ML estimates for known or invented materials (not first-principles results).

- Ta2O5 in C2/c, Hf on Ta's site: ML-r2SCAN with HSE06 band edges (remark: further charges may be stable) transition level above valence band (0/-1) 0.86 eV
- KTlO$_2$ in R$\bar{3}$m, Sn$_{\mathrm{Tl}}$: ML-r2SCAN with HSE06 band edges (remark: further charges may be stable) transition level above valence band (0/-1) 2.32 eV
- Li$_3$VTe$_4$Ir$_2$S$_3$ in I4$_1$md, Ni$_{\mathrm{V}}$: ML-r2SCAN+rVV10 with HSE06 band edges (remark: further charges may be stable) transition level above valence band (0/-1) 0.59 eV
- ZnGeAsP in Cc, Vac$_{\mathrm{P}}$: ML-HSE06 (remark: further charges may be stable) transition level above valence band (0/-1) 0.66 eV
- Y$_2$Si$_2$O$_7$ in P2$_1$/c, Zr$_{\mathrm{Y}}$: ML-HSE06 (remark: further charges may be stable) transition level above valence band (0/-1) 6.52 eV
- Ga2S3 in Cc, Cr on Ga's site: ML-r2SCAN+rVV10 with HSE06 band edges (remark: further charges may be stable) transition level above valence band (0/-1) 1.60 eV
- SrSb$_2$F$_{12}$ in P$\bar{1}$, Si$_{\mathrm{Sb}}$: ML-DD-RSH-CAM (remark: further charges may be stable) transition level above valence band (0/-1) 5.41 eV
- GaP in F$\bar{4}$3m, P$_{\mathrm{Ga}}$: ML-HSE06 (remark: further charges may be stable) transition level above valence band (0/-1) 1.96 eV
- La4Zr3O12 in P1, Mg on La's site: ML-HSE06 (remark: further charges may be stable) transition level above valence band (0/-1) 0.99 eV
- Ti$_2$RhIrAs$_2$ in Pm, Vac$_{\mathrm{As}}$: ML-HSE06 (remark: further charges may be stable) transition level above valence band (0/-1) 0.80 eV
- Y2ScAg3S6 in R3c, interstitial S: ML-r2SCAN with HSE06 band edges (remark: further charges may be stable) transition level above valence band (0/-1) 1.48 eV
- CaAl2Si2O8 in P-1, Na on Ca's site: ML-r2SCAN with HSE06 band edges (remark: further charges may be stable) transition level above valence band (0/-1) 1.71 eV
- SrGa$_2$Ge$_2$O$_8$ in P2$_1$/c, F$_{\mathrm{O}}$: ML-DD-RSH-CAM (remark: further charges may be stable) transition level above valence band (0/-1) 6.17 eV
- Ba$_2$SiO$_4$ in P2$_1$/c, Vac$_{\mathrm{Ba}}$: ML-HSE06 (remark: further charges may be stable) transition level above valence band (0/-1) 0.84 eV
- SnS in Pmn21, Fe on Sn's site: ML-r2SCAN+rVV10 with HSE06 band edges (remark: further charges may be stable) transition level above valence band (0/-1) 0.96 eV
- Ge$_2$TeS in R3m, Al$_{\mathrm{Ge}}$: ML-HSE06 (remark: further charges may be stable) transition level above valence band (0/-1) 0.14 eV
- ZnGa2Po4 in I-4, Zn on Ga's site: ML-HSE06 (remark: further charges may be stable) transition level above valence band (0/-1) 0.01 eV
- Sr$_4$InNiAgO$_7$ in R$\bar{3}$m, Mg$_{\mathrm{In}}$: ML-r2SCAN with HSE06 band edges (remark: further charges may be stable) transition level above valence band (0/-1) 0.82 eV
- CaMoSe4 in P-6m2, V_Ca defect: ML-HSE06 (remark: further charges may be stable) transition level above valence band (0/-1) 0.31 eV
- Al4TiO8 in C2/m, In on Ti's site: ML-HSE06 (remark: further charges may be stable) transition level above valence band (0/-1) 0.94 eV
- CaPd3Ti4O12 in I23, O vacancy: ML-DD-RSH-CAM (remark: further charges may be stable) transition level above valence band (0/-1) 2.23 eV
- Mg2CdZn2Te5 in I-4m2, Ga on Mg's site: ML-HSE06 (remark: further charges may be stable) transition level above valence band (0/-1) 1.97 eV
- Pd$_3$V$_2$S$_8$ in P$\bar{3}$m1, S$_{\mathrm{i}}$: ML-r2SCAN+rVV10 with HSE06 band edges (remark: further charges may be stable) transition level above valence band (0/-1) 1.82 eV
- SrMoON2 in P1, Sr on Mo's site: ML-r2SCAN with HSE06 band edges (remark: further charges may be stable) transition level above valence band (0/-1) 0.71 eV
- InAlP$_2$ in P$\bar{4}$m2, P$_{\mathrm{In}}$: ML-DD-RSH-CAM (remark: further charges may be stable) transition level above valence band (0/-1) 2.04 eV
- GeO$_2$ in P4$_2$/mnm, As$_{\mathrm{O}}$: ML-PBE0 (remark: further charges may be stable) transition level above valence band (0/-1) 3.21 eV
- NaCuZrS$_3$ in Cmcm, Vac$_{\mathrm{Cu}}$: ML-HSE06 (remark: further charges may be stable) transition level above valence band (0/-1) 0.01 eV
- Ti$_7$CeO$_{16}$ in P$\bar{1}$, Al$_{\mathrm{Ti}}$: ML-r2SCAN with HSE06 band edges (remark: further charges may be stable) transition level above valence band (0/-1) 0.88 eV
- Li$_8$TaSb$_3$I$_4$O$_{24}$ in R3, Sr$_{\mathrm{Sb}}$: ML-HSE06 (remark: further charges may be stable) transition level above valence band (0/-1) 0.94 eV
- Zn2Ge2BiP3 in C2, Cs on Zn's site: ML-r2SCAN with HSE06 band edges (remark: further charges may be stable) transition level above valence band (0/-1) 0.22 eV
- LuMgAlSe$_4$ in Imma, As$_{\mathrm{Se}}$: ML-HSE06 (remark: further charges may be stable) transition level above valence band (0/-1) 0.90 eV